At the ML-r2SCAN+U level, GaIrSe3 [Pnma, No. 62] (remark: without LO-TO splitting) shows a highest phonon wavenumber at q = 0 (without LO–TO splitting) of 284 cm⁻¹.